Surrogate-model predictions

1. I-4 ZnAl2Se4(100) on Pnnm FeP2(101): ML-r2SCAN+rVV10 work of separation per unit area 0.7 J m-2
2. V3B4 (001) deposited on hafnium disulfide (0001): ML-r2SCAN+rVV10 (remark: this method failed a lab check: work of separation) work of separation per unit area 1.82 J m-2
3. PrMg2 (111) deposited on dysprosium (0001): ML-r2SCAN+rVV10 work of separation per unit area 2.2 J m-2
4. Be(0001) on ZrO2(001) (tetragonal zirconia structure): ML-r2SCAN+rVV10 (remark: this method failed a lab check: a work of adhesion's change between two substrates) interface separation energy 1.02 J m-2